Formula, Functional, Remark, Work of separation [J/m²]
thallium(0001) deposited on tungsten trioxide (001) (monoclinic tungsten trioxide structure), ML-r²SCAN+rVV10, this method failed a lab check, 0.70
iron(110) deposited on C-terminated Ti3AlC(111) (antiperovskite structure), ML-r²SCAN+rVV10, this method failed a lab check, 4.94
CuZn(110) deposited on calcium oxide (001) (rock salt structure), ML-r²SCAN+rVV10, this method failed a lab check, 0.78
Cu3Au(111) deposited on tungsten disilicide (001) (molybdenum disilicide structure), ML-r²SCAN+rVV10, this method failed a lab check, 3.07
La(001) on CaF2(111) (fluorite structure), ML-r²SCAN+rVV10, this method failed a lab check, 0.58
calcium(001) deposited on magnesium fluoride (101) (rutile structure), ML-r²SCAN+rVV10, this method failed a lab check, 0.71
tin(100) deposited on Al2SiO5(001) (andalusite structure), ML-r²SCAN+rVV10, this method failed a lab check, 0.55
calcium(001) deposited on Pd-terminated PdCoO2(0001) (delafossite structure), ML-r²SCAN+rVV10, this method failed a lab check, 4.30